Estimates for ideal, clean interfaces

ML-estimated r2SCAN+rVV10 predicts that NiB(010) (Cmcm) on top of Sr3V2O8(0001) (R-3m) (remark: this method failed a lab check: work of separation) has a W_sep of 0.5 J m-2. ML-estimated r2SCAN+rVV10 gives TaO2(100) (P4_2/mnm) on top of BaAgSb(0001) (P6_3/mmc) (remark: this method failed a lab check: work of separation) a W_sep of 0.75 J m-2. ML-estimated r2SCAN+rVV10 gives Ga2O3(01-12) (R-3c) on top of SrCu2O2(100) (I4_1/amd) a W_sep of 1.81 J m-2. ML-estimated r2SCAN+rVV10 gives IrGe(011) (Pnma) on top of LiPd(0001) (P-6m2) a W_sep of 2.55 J m-2.